film of Al(001) on WO3(001)
functional: ML-r2SCAN+rVV10 with HSE06 band edges
ΦBn: -0.01 eV

film of Cu(001) on MgGa2O4(001)
functional: ML-r2SCAN+rVV10 with HSE06 band edges
ΦBn: 1.44 eV

Cu(111) on TiO2(101) (rutile structure)
functional: ML-r2SCAN+rVV10 with HSE06 band edges
ΦBn: 0.42 eV

Na(110) on Zr-ended SrZrO3(101) (orthorhombic perovskite structure)
functional: ML-r2SCAN+rVV10 with HSE06 band edges
ΦBn: 0.54 eV